Machine-learning estimates, not calculations

ML-estimated HSE06 run on monoclinic ZrO2 (space group P21/c), nearest-neighbor pair of an In_Zr substitution and a Ga_O substitution finished: binding energy (positive if they attract) (Fermi level at mid-gap) = 1.4 eV
ML-predicted r2SCAN run on NiSi (space group Pnma), vacancy-mediated K diffusion, orthorhombic, on Ni's site, paired with a vacancy of Ni finished: diffusion barrier = 2.59 eV
surrogate HSE06 run on α-Al2O3 (space group R-3c), In_Al-Nb_Al complex (remark: shallow levels aren't counted) finished: transition level below conduction band (0/-1) = 1.25 eV
ML-HSE06 run on baddeleyite-type HfO2, As on Hf's site next to interstitial Cu finished: neutral binding energy = 3.02 eV
surrogate r2SCAN run on SiC, Hf_int with charge +1, 3C finished: energy barrier for diffusion (excluding formation) = 1.81 eV
estimated HSE06 run on α-quartz SiO2, Na on Si's site next to Zn on Si's site finished: binding energy for E_F pinned at the valence band's top = 2.12 eV
ML-HSE06 run on wurtzite AlN, nearest-neighbor pair of Zn in place of one Al atom and Si at a N site (remark: shallow levels aren't counted) finished: thermodynamic +1/0 level above the valence band = 1.93 eV
ML-HSE06 run on silicon, vacancy-assisted B on Si sites (with V_Si) in charge state -2 finished: migration energy = 1.74 eV
estimated HSE06 run on InGaZnO4 (space group P2/m), Lu-on-Zn substitution next to F at an interstitial site, an ordered alloy finished: charge-conserving binding energy for Lu_Zn(+1) + F_i(0) → Lu_Zn–F_i(+1) = 0.54 eV
ML-r2SCAN run on Ga2O3 (space group C2/m), Si on interstitial sites [+2], β-phase finished: kinetic barrier to long-range diffusion = 0.93 eV
surrogate HSE06 run on HfZrO4 (space group Pc), complex of the In-on-Hf substitution and one N atom in place of a host O atom at nearest-neighbour separation, an ordered alloy finished: defect-pair binding energy for In_Hf(-1) + N_O(+2) → In_Hf–N_O(+1) = 0.77 eV
ML-estimated HSE06 run on hafnon, HfSiO4, Ti substituting for Hf and Re at a site normally held by Si side by side finished: defect-pair binding energy for Re_Si(+3) + Ti_Hf(0) → Re_Si–Ti_Hf(+3) = 0.1 eV
ML-predicted HSE06 run on rutile SnO2, Nb_Sn substitution beside Br at an O site (remark: shallow levels aren't counted) finished: location of ε(+4/+2) above the valence band edge = 0.04 eV
surrogate HSE06 run on 2H-WS2 (space group P63/mmc), nearest-neighbour pair of La substituting for W and a single C interstitial finished: binding energy (positive if they attract) (La_W(-1) + C_i(0) → La_W–C_i(-1)) = 1.38 eV
ML-r2SCAN run on ZnSe, C interstitial carrying total charge -1, zinc-blende finished: migration barrier = 0.88 eV
ML-estimated HSE06 run on TiO2 (space group P42/mnm), Te_O–V_O pair in the 0 charge state, rutile finished: migration barrier = 2.84 eV
estimated HSE06 run on BN (space group F-43m), La_B-F_i pair finished: pair binding energy (La_B(+1) + F_i(+1) → La_B–F_i(+2)) = 1.28 eV
ML-predicted HSE06 run on zinc-blende GaP, P_i interstitial beside Hf replacing a Ga atom finished: binding energy (positive if they attract) (Hf_Ga(+1) + P_i(+1) → Hf_Ga–P_i(+2)) = -0.12 eV
surrogate HSE06 run on C (space group Fd-3m), Sn on C's site next to interstitial Li (remark: shallow levels aren't counted) finished: thermodynamic charge transition level (+1/0) from the valence band = 3.89 eV
ML-HSE06 run on periclase (MgO), Al on the Mg sublattice directly beside Cu occupying one Mg site finished: energy gain upon Al_Mg(+1) + Cu_Mg(-1) → Al_Mg–Cu_Mg(0) = 0.52 eV
estimated HSE06 run on rhombohedral LaAlO3, silicon atom occupying a lanthanum site beside beryllium replacing a lanthanum atom finished: fixed-charge binding energy (q = -2) = 0.69 eV
estimated r2SCAN run on CdTe (space group F-43m), +4 state of interstitial W, zinc-blende finished: energy barrier for diffusion (excluding formation) = 1.32 eV
estimated HSE06 run on rutile GeO2 (space group P42/mnm), S_O-S_O complex (remark: shallow levels aren't counted) finished: thermodynamic +4/+2 level above the valence band = 0.5 eV
ML-estimated r2SCAN run on GaN, Ti_int with charge 0, wurtzite finished: migration enthalpy = 1.96 eV
ML-r2SCAN run on ZnTe, Ta_Zn bound to a nearest-neighbour Zn vacancy [-2], zinc-blende finished: rate-limiting migration barrier = 1.56 eV
estimated HSE06 run on zinc-blende GaAs, Ba_Ga-Na_Ga complex (remark: shallow levels aren't counted) finished: position of the 0/-1 level above the VBM = 0.28 eV
ML-predicted HSE06 run on zinc-blende GaSb, Y atom occupying a Ga site beside W in place of one Ga atom (remark: shallow levels aren't counted) finished: transition level above valence band (0/-1) = 0.71 eV